{"formula": "Pm-3m VRh3(100) on I4/mmm La2O2Te(101), fit 2", "xc": "ML-r²SCAN+rVV10 with HSE06 band edges", "remark": "this method failed a lab check", "electron Schottky barrier [eV]": 1.10}
{"formula": "Rh2Zn3", "sg": "I4/mmm, #139", "xc": "ML-r2SCAN", "formation energy per atom [eV atom⁻¹]": -0.41}
{"formula": "ordered Mg0.75Zn0.25Te", "sg": "P-43m, #215", "case": "point defect H_i, in the growth that favours it most", "xc": "ML-r²SCAN+rVV10 with HSE06 band edges", "remark": "further charges may be stable", "formation energy (EF = Eg/2) [eV]": 1.92}
{"formula": "crystalline TiZrC2 in contact with a-HfO2", "xc": "ML-r2SCAN", "remark": "a learned potential made the glass", "work of adhesion Wad for rigid separation [J m⁻²]": 1.78}